Rough figures, taken from calculations and perturbed at random

According to approximate HSE06, H migration by the interstitial mechanism in YOF (space group R-3m) (rhombohedral, charge -1) has a three-dimensional migration energy of 1.58 eV. At the approximate HSE06 level, a N-for-O substitution (N(O)) in zircon-type hafnium orthosilicate shows a trap level E_t − E_v (0/−) of 2.18 eV.